Machine-learning estimates, not calculations

B4 ZnO, rhenium in place of one zinc atom beside an Ag_Zn substitution
functional: surrogate HSE06
binding energy (positive if they attract) (Fermi level at the valence band's top): 0.05 eV

CuAu-I ordered InGaAs2 [P-4m2], Ti_Ga substitutional defect and a single Li atom replacing Ga on neighbouring sites, an ordered alloy
functional: ML-estimated HSE06
fixed-charge binding energy for Li_Ga(-2) + Ti_Ga(+1) → Li_Ga–Ti_Ga(-1): 0.6 eV

tetragonal SrTiO3 [I4/mcm], Na-on-Sr substitution adjacent to Re occupying one Ti site
functional: ML-predicted HSE06
E_B (neutral): 2.57 eV

zinc-blende ZnS, K_Zn-Y_Zn pair
functional: ML-HSE06
complex binding energy with E_F at the valence band's top: 0.06 eV

silicon, Be atom occupying a Si site paired with Te in place of one Si atom
functional: surrogate HSE06
charge-conserving binding energy for Be_Si(-2) + Te_Si(+2) → Be_Si–Te_Si(0): 2.09 eV

alpha-quartz SiO2 [P3221], Zr-on-Si substitution as a nearest neighbour of substitutional Li on the Si site
functional: ML-estimated HSE06
charge-neutral pair binding energy: 1.69 eV

zinc-blende SiGe [F-43m], nearest-neighbour configuration of interstitial Li and I occupying one Ge site, an ordered alloy
functional: ML-HSE06
reaction energy gain for I_Ge(-1) + Li_i(+1) + e⁻ → I_Ge–Li_i(-1): 0.84 eV

zinc-blende GaP [F-43m], nearest-neighbor pair of a V_Ga vacancy and La in place of one Ga atom
functional: ML-predicted HSE06
neutral binding energy: 0.83 eV

monoclinic hafnium oxide [P21/c], vanadium interstitial paired with a Mg dopant on a Hf site
functional: estimated HSE06
binding energy (positive if they attract) (Fermi level at the conduction band's bottom): -0.12 eV

hafnon, HfSiO4, substitutional La on the Hf site immediately neighbouring an extra Cu atom between lattice sites
functional: ML-predicted HSE06
binding energy in the neutral charge state: 6.28 eV

cubic BAs, first-neighbour pair formed by Al substituting for B and Si at a site normally held by B
functional: ML-HSE06
binding energy in the neutral charge state: -0.04 eV

β-Ga2O3, C on the O sublattice paired with the K interstitial at nearest-neighbour distance
functional: estimated HSE06
binding energy associated with C_O(+2) + K_i(+1) → C_O–K_i(+3): -0.51 eV

wurtzite GaN, nearest-neighbour configuration of an interstitial Ga atom and O at a site normally held by N
functional: ML-predicted HSE06
binding energy (positive if they attract) (O_N(+1) + Ga_i(+1) → O_N–Ga_i(+2)): -0.3 eV

cubic diamond (C), substitutional Be on the C site and a single Bi atom replacing C on neighbouring sites
functional: surrogate HSE06
binding energy with pair and constituents neutral: 6.5 eV

bixbyite In2O3, Cu at a site normally held by In directly beside the Ga-on-In substitution
functional: ML-estimated HSE06
fixed-charge binding energy for Cu_In(0) + Ga_In(0) → Cu_In–Ga_In(0): 0.11 eV

bulk 2H-MoS2, complex of the O_i defect and interstitial H at nearest-neighbour separation
functional: estimated HSE06
binding energy (positive if they attract) (Fermi level at mid-gap): 0.37 eV

β-Si3N4, Al on Si's site next to S on N's site
functional: ML-predicted HSE06
pair binding energy for a Fermi level at the valence band's top: 0.43 eV

cubic CdTe, Br_Te-Cl_Te complex
functional: ML-HSE06
binding energy (attraction positive) for Br_Te(+1) + Cl_Te(+1) + 2 e⁻ → Br_Te–Cl_Te(0): 0.1 eV

4H-SiC, extra, interstitial F atom beside Mg at a Si site
functional: estimated HSE06
defect-pair binding energy for Mg_Si(-1) + F_i(+1) → Mg_Si–F_i(0): 2.03 eV

crystalline InGaZnO4, with Ga and Zn ordered in rows, Mg on In's site next to P on Zn's site
functional: ML-predicted HSE06
complex binding energy, Mg_In(-1) + P_Zn(+3) → Mg_In–P_Zn(+2): 0.97 eV

monoclinic ZrO2, O vacancy and one C atom in an interstitial position side by side
functional: ML-predicted HSE06
binding energy of the pair in charge state 0: 3.17 eV

zinc-blende ZnTe, substitutional Mn impurity at the Zn site adjacent to a vanadium interstitial defect
functional: estimated HSE06 hybrid DFT
binding energy E_b (E_F at the VBM, energy released on pairing): 0.3 eV

Si2N2O [Cmc21], complex of substitutional La on the Si sublattice and a N vacancy
functional: ML-estimated HSE06
energy gain upon La_Si(-1) + v_N(-1) → La_Si–v_N(-2): 0.9 eV

cassiterite (SnO2), carbon on the tin site paired with calcium replacing a tin atom
functional: ML-predicted HSE06
neutral-state association energy: 1.74 eV